Estimates only: a machine-learned model predicted what each named method would give, and no value below is a calculation or measurement. Some random noise has been added.

For interstitial F next to interstitial Li in diamond-cubic Ge (Fd-3m), ML-estimated HSE06 hybrid DFT gives the binding energy (positive if they attract) (between neutral defects) as 1.2 eV.
The E_bind (neutral pair from neutral constituents, positive = bound) obtained with ML-estimated HSE06 hybrid DFT for the (Mn_i + Sr_Ge) complex in Ge is about 2.5 eV.
For the dopant-decorated vacancy BV in diamond-cubic Ge (Fd-3m) with one N atom in an interstitial position attached, the interstitial binding energy (relative to the existing neutral cluster and a distant neutral interstitial, positive if bound) at the ML-estimated HSE06 hybrid DFT level of theory is 3.61 eV.
We report the ML-estimated HSE06 hybrid DFT trapping energy (energy released when the neutral cluster binds one more neutral interstitial) for the defect in diamond cubic Si (Fd-3m) made by adding one Sc atom in an interstitial position to the vacancy-centred S3V cluster as 2.53 eV.
The ML-estimated HSE06 hybrid DFT result for the capture energy (drop in energy on adding one neutral interstitial to the neutral cluster) of the defect in diamond-cubic Ge (Fd-3m) made by adding Ru at an interstitial site to a dopant-vacancy complex of composition Sn2V is 2.8 eV.
The ML-estimated HSE06 hybrid DFT result for the trap binding energy (last interstitial only, all species neutral, positive if trapped) of diamond-cubic Ge containing a single Nb interstitial attached to a complex of one vacancy and one Sb on adjoining lattice sites is 2.7 eV.
Next is a pair made of a Cr interstitial defect and a W interstitial defect (Cr_{i}–W_{i}) in diamond cubic elemental silicon, where ML-estimated HSE06 hybrid DFT puts the E_bind for neutral defects (positive = bound) at about 0.7 eV.
The table lists the ML-estimated HSE06 hybrid DFT interstitial trapping energy (energy before capture minus energy after, neutral charge states throughout) for a vacant site bordered by three P in substitutional positions in diamond cubic Si (Fd-3m) with one Ag atom in an interstitial position attached as 4.4 eV.
Checked the ML-estimated HSE06 hybrid DFT binding energy (> 0 is attractive) for neutral defects for Ag on Ge's site next to Cr on Si's site in zinc-blende SiGe (F-43m, an ordered alloy) and got 0.5 eV.
